| formula | theory | n-SBH [eV] |
|---|---|---|
| Sb(0001) on Ta₃N₅(110) (pseudobrookite type) | ML-r²SCAN+rVV10 with HSE06 band edges | 0.56 |
| Al(001) on SiO₂(001) (α-cristobalite structure) | ML-r²SCAN+rVV10 with HSE06 band edges | 2.78 |
| Ir(111) on NaCl(001) (rock salt structure) | ML-r²SCAN+rVV10 with HSE06 band edges | 3.63 |
| Pt(111) on ScN(001) (rock salt type) | ML-r²SCAN+rVV10 with HSE06 band edges | 0.15 |
| Pt₃Sn(111) on BaF₂(111) (fluorite type) | ML-r²SCAN+rVV10 with HSE06 band edges | 4.02 |
| Cu(111) on AlF₃(112̄0) (rhombohedral trifluoride type) | ML-r²SCAN+rVV10 with HSE06 band edges | 1.78 |
| Sb(0001) on TiO2-ended BaTiO3(001) (cubic perovskite structure) | ML-r²SCAN+rVV10 with HSE06 band edges | 0.55 |
| W(110) on Bi₂O₃(010) (bismite type) | ML-r²SCAN+rVV10 with HSE06 band edges | 1.04 |
| Ir(001) on CaMoO₄(112) (scheelite type) | ML-r²SCAN+rVV10 with HSE06 band edges | 1.19 |
| CoAl(110) on ThO₂(111) (fluorite type) | ML-r²SCAN+rVV10 with HSE06 band edges | 2.44 |
| Ti(0001) on MoO₃(100) (molybdite type) | ML-r²SCAN+rVV10 with HSE06 band edges | 0.48 |
| Ni(001) on LaInO₃(100) (orthorhombic perovskite type) | ML-r²SCAN+rVV10 with HSE06 band edges | 1.42 |
| TiAl(101) on Li₂O(110) (antifluorite type) | ML-r²SCAN+rVV10 with HSE06 band edges | 2.71 |
| Ga(010) on Si-terminated La₂SiO₅(010) (X1 oxyorthosilicate type) | ML-r²SCAN+rVV10 with HSE06 band edges | 2.16 |
| Cu(001) on LiYF4(112) (scheelite structure) | ML-r²SCAN+rVV10 with HSE06 band edges | 3.97 |
| Ga(010) on LiGaO2(100) (β-NaFeO2 structure) | ML-r²SCAN+rVV10 with HSE06 band edges | 1.47 |
| Nb(110) on SnO₂(100) (rutile type) | ML-r²SCAN+rVV10 with HSE06 band edges | -0.53 |
| CuPd(110) on Si3N4(0001) (β-silicon nitride structure) | ML-r²SCAN+rVV10 with HSE06 band edges | 4.03 |
| Pt(111) on SnO2(110) (rutile structure) | ML-r²SCAN+rVV10 with HSE06 band edges | 0.34 |
| Os(0001) on Hf-terminated SrHfO₃(101) (orthorhombic perovskite type) | ML-r²SCAN+rVV10 with HSE06 band edges | 2.89 |
| Co(0001) on BaO-ended BaTiO3(001) (cubic perovskite structure) | ML-r²SCAN+rVV10 with HSE06 band edges | 1.38 |
| Mg(0001) on SrHfO₃(001) (orthorhombic perovskite type) | ML-r²SCAN+rVV10 with HSE06 band edges | 1.10 |
| NiAl(110) on Li₂O(111) (antifluorite type) | ML-r²SCAN+rVV10 with HSE06 band edges | 5.34 |
| Cu(111) on MgF₂(101) (rutile type) | ML-r²SCAN+rVV10 with HSE06 band edges | 3.37 |